a-B2O3-Al2O3-La2O3 (molar ratio 55:36:9) was studied in ML-r2SCAN (remark: a learned potential made the glass), where its total dielectric constant (electronic + ionic) equals 7.06.